At the ML-HSE06 level, Rb2S2O3·H2O (C2/m) shows an estimated band-gap energy of 5.14 eV.

According to ML-HSE06, RaSrS$_2$ (R-3m, rhombohedral) has an estimated band-gap energy of 3.26 eV.